ML estimates.

ML-r²SCAN gives La3BSe2 (Fddd) a crystallographic density Dx of 5.9 g/cm³.
ML-r2SCAN+U gives trigonal Bi1 Cu1 Mn1 O6 (P-31c, No. 163) a crystallographic density Dx of 7.2 g/cm³.
ML-GGA-PBEsol gives TiGa2Sn4B4 (I4/mmm) a crystallographic density Dx of 6.5 g/cm³.
ML-r²SCAN gives orthorhombic Al2 Ir1 Rh1 (Pmma, No. 51) a crystallographic density Dx of 11 g/cm³.